Estimates for ideal, clean interfaces

## film of orthorhombic scandium(III) selenide (001) on cubic Cu₃VS₄(110)
ML-r2SCAN+rVV10 results
work of separation: 0.9 J/m2

## film of delafossite cuprous chromite (11̄02) on defect chalcopyrite zinc indium selenide (100)
ML-r2SCAN+rVV10 results
work of separation: 0.5 J/m2

## film of orthorhombic calcium orthostannate (010) on rhombohedral indium fluoride (011̄2)
ML-r2SCAN+rVV10 results
work of separation: 1.7 J/m2

## film of L12 CuAu₃(100) on tetragonal molybdenum dioxide (001)
ML-r2SCAN+rVV10 results
work of separation: 1.6 J/m2

## film of fcc platinum(100) on orthorhombic lead(II) oxide (100)
ML-r2SCAN+rVV10 results
remark: this method failed a lab check: work of separation
work of separation: 1.3 J/m2

## film of cubic LiZn(111) on rhombohedral GST124(0001)
ML-r2SCAN+rVV10 results
remark: this method failed a lab check: work of separation
work of separation: 1.1 J/m2

## film of L12 CuAu₃(110) on η′-Cu₆Sn₅(100)
ML-r2SCAN+rVV10 results
work of separation: 2.5 J/m2

## film of tetragonal HgCdTe₂(100) [zincblende (110)] on cubic potassium bromide (110)
ML-r2SCAN+rVV10 results
work of separation: 0.5 J/m2

## film of L12 trinickel silicide (110) on cubic cesium auride (110)
ML-r2SCAN+rVV10 results
remark: this method failed a lab check: work of separation
work of separation: 1.7 J/m2

## Pm-3m ZrRh3(110) on R3m MoS2(0001)
ML-r2SCAN+rVV10 results
remark: this method failed a lab check: work of separation
work of separation: 1.9 J/m2

## film of chalcopyrite copper aluminum ditelluride (110) on tetragonal InGaAs₂(112) [zincblende (110)]
ML-r2SCAN+rVV10 results
work of separation: 1.2 J/m2

## zirconium(0001) on an O-terminated delafossite-structured PtCoO₂(011̄1) substrate
ML-r2SCAN+rVV10 results
remark: this method has passed no lab check, and failed one on pairs that react
work of separation: 4.9 J/m2

## film of cubic titanium nitride (100) on hexagonal magnesium(101̄1)
ML-r2SCAN+rVV10 results
work of separation: 1.6 J/m2

## film of zircon-type yttrium orthovanadate (100) on tetragonal Ba₂ZnN₂(101)
ML-r2SCAN+rVV10 results
work of separation: 0.6 J/m2

## film of tetragonal yttrium disilicide (001) on orthorhombic strontium stannate (010)
ML-r2SCAN+rVV10 results
remark: this method failed a lab check: work of separation
work of separation: 2.1 J/m2

## film of trigonal Zr₅Te₆(112̄0) on cubic cesium hexachlorostannate (110)
ML-r2SCAN+rVV10 results
remark: this method failed a lab check: work of separation
work of separation: 1.1 J/m2

## film of A15 trichromium silicide (110) on tetragonal copper gallium sulfide (110)
ML-r2SCAN+rVV10 results
remark: this method failed a lab check: work of separation
work of separation: 3 J/m2

## niobium(110) on a TiAl-terminated antiperovskite-structured Ti₃AlC(001) substrate
ML-r2SCAN+rVV10 results
remark: this method has passed no lab check, and failed one on pairs that react
work of separation: 3.4 J/m2

## film of tetragonal Ba₃TiS₅(001) on cubic indium arsenide (100)
ML-r2SCAN+rVV10 results
work of separation: 0.9 J/m2

## film of L12 VIr₃(110) on orthorhombic yttrium fluoride (010)
ML-r2SCAN+rVV10 results
remark: this method failed a lab check: work of separation
work of separation: 0.7 J/m2

## film of chalcopyrite-type CuPN₂(101) on orthorhombic germanium selenide (100)
ML-r2SCAN+rVV10 results
work of separation: 1 J/m2

## CoAl(110) on SiO2(001) (α-cristobalite structure)
ML-r2SCAN+rVV10 results
remark: this method failed a lab check: a work of adhesion's change between two substrates
work of separation: 2.1 J/m2

## strontium(111) on a Si-terminated W5Si3-structured pentatungsten trisilicide (110) substrate
ML-r2SCAN+rVV10 results
remark: this method has passed no lab check, and failed one on pairs that react
work of separation: 1.8 J/m2

## yttrium(0001) on a rock salt-structured hafnium nitride (001) substrate
ML-r2SCAN+rVV10 results
remark: this method has passed no lab check, and failed one on pairs that react
work of separation: 2.6 J/m2